Machine-learning estimates, not calculations

1. α-quartz SiO2 (space group P3221), interstitial O next to interstitial vanadium (V, which isn't a vacancy): ML-predicted HSE (remark: shallow levels aren't counted) transition level above valence band (0/-1) 4.6 eV
2. c-elemental silicon, substitutional barium next to substitutional aluminum: ML-HSE binding energy (positive if they attract) (between neutral defects) 1.69 eV
3. 2H-tungsten(IV) selenide, silicon at the tungsten position next to carbon at the selenium position: estimated HSE binding energy (positive if they attract) (between neutral defects) 0.31 eV
4. hafnon (hafnium(IV) silicate), sodium at the hafnium position next to germanium at the silicon position: ML-predicted HSE (remark: shallow levels aren't counted) transition level above valence band (+1/0) 0.44 eV
5. cubic ZnS (zinc monosulfide) (space group No. 216), diffusion of the W(Zn)-V(Zn) complex, zinc-blende, charge state -1: ML-HSE migration barrier 1.89 eV
6. cubic SiC (carborundum) (space group No. 216), interstitial zinc (Zn(i)) diffusion, 3C, charge state 0: ML-estimated r²SCAN migration barrier 1.52 eV
7. Y3Al5O12 (space group Ia-3d), N migration by the interstitial mechanism, garnet, charge -3: estimated r²SCAN migration barrier 1.48 eV
8. rutile germanium(IV) oxide, sodium at the germanium position next to lithium at the germanium position: estimated HSE binding energy (positive if they attract) (Li_Ge(-1) + Na_Ge(-2) → Li_Ge–Na_Ge(-3)) 0.91 eV
9. anatase (titanium(IV) oxide), vacancy on the oxygen sublattice next to zirconium at the titanium position: surrogate HSE binding energy (positive if they attract) (Zr_Ti(0) + v_O(+2) → Zr_Ti–v_O(+2)) -0.21 eV
10. bixbyite diindium trioxide, interstitial beryllium atom next to antisite indium on the oxygen sublattice: ML-estimated HSE (remark: shallow levels aren't counted) transition level below conduction band (+3/+1) 1.27 eV
11. h-BN (space group P63/mmc), Ca on B's site next to Ge on B's site: ML-predicted HSE binding energy (positive if they attract) (Fermi level at the conduction band's bottom) -0.09 eV
12. m-hafnium(IV) oxide, vacancy on the oxygen sublattice next to antisite hafnium on the oxygen sublattice: ML-estimated HSE binding energy (positive if they attract) (Hf_O(+1) + v_O(+2) → Hf_O–v_O(+3)) 1.25 eV
13. 2H-WS2 (space group P63/mmc), Mo on W's site next to Ti on W's site: ML-estimated HSE (remark: shallow levels aren't counted) transition level above valence band (0/-1) 0.15 eV
14. cubic ZnSe (zinc monoselenide) (space group No. 216), diffusion of the Ti(Zn)-V(Zn) complex, zinc-blende, charge state 0: ML-estimated HSE migration barrier 1.56 eV
15. ceria (CeO2) (space group Fm-3m), interstitial Cr next to interstitial Fe: ML-HSE binding energy (positive if they attract) (Cr_i(-1) + Fe_i(0) → Cr_i–Fe_i(-1)) 0.58 eV
16. cubic ZrN (zirconium(III) nitride) (space group No. 225), diffusion of the Pt(N)-V(N) complex, rock-salt: surrogate r²SCAN migration barrier 3.78 eV